Machine-learning estimates, not calculations

F substituting for O with an extra Cl atom between lattice sites as its nearest neighbour in monoclinic ZrO2 [P21/c] was studied in ML-HSE06, where its energy gain upon F_O(+1) + Cl_i(+1) → F_O–Cl_i(+2) equals -0.02 eV.
N on the As site beside Ca substituting for Ga in zinc-blende GaAs was studied in ML-predicted HSE06, where its complex binding energy with E_F at the conduction band's bottom equals 0.89 eV.
Within surrogate HSE06, Be on Mo's site next to Si on Mo's site in molybdenite (MoS2) [P63/mmc] is found to have a binding energy (positive if they attract) (Fermi level at the conduction band's bottom) of -1.12 eV.
C on the Si sublattice in the first coordination shell of substitutional Na on the C site in 3C-SiC [F-43m] was studied in estimated HSE06, where its pair binding energy at total charge +2 equals 2.55 eV.
Within estimated HSE06, the Be interstitial with one C atom in place of a host O atom as its nearest neighbour in hexagonal La2O3 is found to have a binding energy for all-neutral constituents of 3.14 eV.
Ti replacing a Sn atom next to an extra, interstitial H atom in rutile SnO2 was studied in surrogate HSE06, where its binding energy (positive if they attract) (Fermi level at the valence band's top) equals -0.08 eV.
The Re-on-In substitution and one Hf atom in place of a host In atom side by side in zinc-blende InP was studied in estimated HSE06, where its fixed-charge binding energy for Hf_In(+1) + Re_In(+2) → Hf_In–Re_In(+3) equals -0.53 eV.
Within estimated HSE06, substitutional Si on the B site immediately neighbouring S occupying one As site in cubic BAs [F-43m] is found to have a binding energy for S_As(+1) + Si_B(+1) → S_As–Si_B(+2) of -0.53 eV.
A Zn_Ga substitution paired with zirconium replacing a gallium atom in wurtzite GaN was studied in estimated HSE06, where its binding energy (positive if they attract) (Fermi level at the conduction band's bottom) equals 0.57 eV.
Within ML-HSE06, the Mn interstitial in the first coordination shell of Re at a site normally held by Si in β-Si3N4 is found to have a binding energy (positive if they attract) (between neutral defects) of 1.5 eV.
Within surrogate HSE06, a N atom occupying an O site beside La substituting for Mg in MgO [Fm-3m] is found to have a binding energy evaluated at mid-gap of 0.66 eV.
The nearest-neighbour configuration of a vacant Ga site and interstitial Cr in β-Ga2O3 was studied in surrogate HSE06, where its binding energy of the complex formed via v_Ga(-1) + Cr_i(+2) → v_Ga–Cr_i(+1) equals 4.41 eV.
Within estimated HSE06, Al in place of one Sc atom next to the O vacancy in C-type Sc2O3 is found to have a binding energy for all-neutral constituents of 0.1 eV.
Within ML-predicted HSE06, the Zn_Si-V_O pair in α-quartz SiO2 is found to have a defect-pair binding energy for Zn_Si(-1) + v_O(+2) → Zn_Si–v_O(+1) of 4.08 eV.
Within estimated HSE06, a complex of Ti replacing a Ga atom and W in place of one In atom in InGaZnO4 [P2/m] (an ordered alloy) is found to have a complex binding energy, Ti_Ga(+1) + W_In(+1) → Ti_Ga–W_In(+2) of -0.21 eV.
Hf substituting for O directly beside the Nb-on-Hf substitution in monoclinic HfO2 was studied in estimated HSE06, where its energy released by the reaction Hf_O(+1) + Nb_Hf(+1) → Hf_O–Nb_Hf(+2) equals 1.24 eV.